ML-r²SCAN+U predicts that the (001) surface of FrBa2Ga2F11 in I4/mmm has a position of filled surface states above the valence band edge of 0.219 eV.